Crystal  Theory  Remark  Conduction offset (film less substrate) [eV]
rhombohedral RbNdS2 (10-14)/monoclinic ZrS3 (001) heterojunction  ML-r2SCAN+rVV10 with HSE06 band edges  4f levels left out  2.39
Cmcm Gd3NbO7(010) on R-3m Sb2Te2Se(0001)  ML-r2SCAN+rVV10 with HSE06 band edges  4f levels left out  2.02
Pnma SrHfO3(010) on Imma SiB3(110), fit 2  ML-r2SCAN+rVV10 with HSE06 band edges  -  0.80
P4/nmm Bi2OS2(001) on R-3m CsICl2(10-11)  ML-r2SCAN+rVV10 with HSE06 band edges  -  -1.05
chalcopyrite CuBS2 (101)/ferroelectric orthorhombic HfO2 (100) heterojunction  ML-r2SCAN+rVV10 with HSE06 band edges  -  -0.09
trigonal BaMg2P2 (0001)/hexagonal BaAgSb (10-12) heterojunction  ML-r2SCAN+rVV10 with HSE06 band edges  -  0.11
rhombohedral PrAlO3 (10-11)/tetragonal BaTiO3 (110) heterojunction  ML-r2SCAN+rVV10 with HSE06 band edges  4f levels left out  2.09
rhombohedral B6As (10-11)/hexagonal MoTe2 (0001) heterojunction, fit 2  ML-r2SCAN+rVV10 with HSE06 band edges  -  0.65
zinc-blende ZnTe (110)/hexagonal Li3P (0001) heterojunction, fit 4  ML-r2SCAN+rVV10 with HSE06 band edges  -  0.29
palmierite-type Ba3P2O8 (0001)/rhombohedral SnSb2Te4 (0001) heterojunction  ML-r2SCAN+rVV10 with HSE06 band edges  -  5.70
hexagonal CuAlO2 (11-20)/cubic Ge (100) heterojunction, fit 2  ML-r2SCAN+rVV10 with HSE06 band edges  -  0.93
P41212 TeO2(101) on C2/c MgGeO3(110)  ML-r2SCAN+rVV10 with HSE06 band edges  -  0.27
orthorhombic BaPdS2 (110)/monoclinic Lu2WO6 (001) heterojunction  ML-r2SCAN+rVV10 with HSE06 band edges  -  -0.74
orthorhombic Cs2Se3 (110)/triclinic HfZrO4 (101) [baddeleyite (-101)] heterojunction, fit 2  ML-r2SCAN+rVV10 with HSE06 band edges  -  -1.26
SiO2 (100) [P41212]/zircon-type ZrSiO4 (100) heterojunction  ML-r2SCAN+rVV10 with HSE06 band edges  -  1.26
rhombohedral Ga2O3 (10-11)/cubic ZnAl2O4 (100) heterojunction, fit 2  ML-r2SCAN+rVV10 with HSE06 band edges  -  -1.48
perovskite KMgH3 (110)/monoclinic SrBi2O4 (100) heterojunction  ML-r2SCAN+rVV10 with HSE06 band edges  -  0.32
cubic BaSe (100)/cubic Ge (110) heterojunction  ML-r2SCAN+rVV10 with HSE06 band edges  -  0.09
tetragonal BaO2 (110)/tetragonal CuInS2 (101) heterojunction  ML-r2SCAN+rVV10 with HSE06 band edges  -  2.14
olivine-type Ca2GeO4 (101)/PbFCl-type LaSF (001) heterojunction  ML-r2SCAN+rVV10 with HSE06 band edges  -  1.90
Fm-3m SrTe(100) on Ia-3 In2O3(100)  ML-r2SCAN+rVV10 with HSE06 band edges  -  2.00
tetragonal NiF2 (100)/trigonal CaSb2O6 (10-11) heterojunction  ML-r2SCAN+rVV10 with HSE06 band edges  -  1.48
P21/c Ag2SiS3(001) on P63/mmc MoS2(0001)  ML-r2SCAN+rVV10 with HSE06 band edges  -  1.00
phase III KNO3 (11-20)/trigonal BaMg2As2 (0001) heterojunction  ML-r2SCAN+rVV10 with HSE06 band edges  -  -0.91
monoclinic ZnWO4 (010)/rhombohedral InGaZnO4 (11-20) heterojunction  ML-r2SCAN+rVV10 with HSE06 band edges  -  0.39
tetragonal TeO2 (110)/cubic CsF (110) heterojunction, fit 3  ML-r2SCAN+rVV10 with HSE06 band edges  -  -1.68
monoclinic Nb2O5 (100)/cubic Bi2Sn2O7 (110) heterojunction  ML-r2SCAN+rVV10 with HSE06 band edges  -  0.05
Fd-3m ZnGa2O4(100) on Pnma SrTa2O6(101)  ML-r2SCAN+rVV10 with HSE06 band edges  -  -1.10
R-3m RbErS2(10-11) on I41/amd Mg2NF(101)  ML-r2SCAN+rVV10 with HSE06 band edges  4f levels left out  -1.33
cubic MgAl2O4 (110)/cubic MgTe2 (110) heterojunction  ML-r2SCAN+rVV10 with HSE06 band edges  -  2.19
rhombohedral Ga7Te10 (01-12)/cubic ZnAl2O4 (110) heterojunction  ML-r2SCAN+rVV10 with HSE06 band edges  -  -1.30
Ia-3 La2O3(110) on Pmc21 ScAlN2(010) [wurtzite (10-10)], fit 2  ML-r2SCAN+rVV10 with HSE06 band edges  -  -0.97